# Output of a DFT surrogate for known or invented materials

formula  functional  interfacial energy σ [J/m2]
WSi₂ contact to CdSe(10-10)  ML-r2SCAN  1.98
Au₅Sn contact to β-Ga₂O₃(001)  ML-r2SCAN  1.01
MnSi contact to CdSe(000-1)  ML-r2SCAN  1.96
LaIr2 on GaAs(001)  ML-r2SCAN  0.08